Estimates from a network trained on simulations for materials that may not exist (not simulated directly):

Within ML-r2SCAN, the V$_{W}$[0] defect in W$_{2}$Te$_{3}$ (C2/m, #12) (W-rich chemical potentials) is found to have a total magnetic moment change ΔM of 0.0 μ_B.
The V$_{O}$[0] defect in NASICON-type NaHf$_{2}$As$_{3}$O$_{12}$ (O-rich chemical potentials) was studied in ML-r2SCAN, where its total magnetic moment change ΔM equals 0.0 μ_B.
Within ML-r2SCAN, the V$_{Zr}$[0] defect in Zr$_{5}$Si$_{3}$ (I4/mcm, #140) (Zr-rich chemical potentials) is found to have a total magnetic moment change ΔM of 0.0 μ_B.
Within ML-r2SCAN, the V$_{Zr}$[0] defect in Ga$_{5}$MnZr (P4/mmm, #123) (Zr-rich chemical potentials) is found to have a total magnetic moment change ΔM of 0.0 μ_B.
Within ML-r2SCAN, the V$_{Sn}$[0] defect in Sn$_{2}$MgBaSe$_{6}$ (C2/c, #15) (Sn-rich chemical potentials) is found to have a total magnetic moment change ΔM of 0.0 μ_B.
A neutral Ba vacancy in BaAg (Pnma) (Ba-rich) was studied in ML-r2SCAN, where its total magnetic moment change ΔM equals 0.0 μ_B.
Within ML-r2SCAN+rVV10, a neutral Sn vacancy in Ba3Sn5S12 (Ia-3d) (Sn-rich) is found to have a total magnetic moment change ΔM of 0.0 μ_B.
The V$_{Pt}$[0] defect in PtAs$_{2}$ (platinum diarsenide) (Pnnm, #58) (Pt-rich chemical potentials) was studied in ML-r2SCAN, where its total magnetic moment change ΔM equals 0.0 μ_B.